Task: estimate the ML-DFT (r2SCAN) result for Sc$_2$Ti$_5$B$_8$C$_3$ in P3m1.
Answer: lowest plasmon energy ħω_pl 19.7 eV

Q: What does ML-DFT (r2SCAN) give for Y$_4$TeCSeS in Pmm2?
A: The lowest plasmon energy ħω_pl is 16.4 eV.